Surrogate-model predictions

- CuPd(110)/BN(0001) (layered boron nitride structure) interface: surrogate r2SCAN+rVV10 (remark: this method failed its lab check) separation work 0.53 J/m2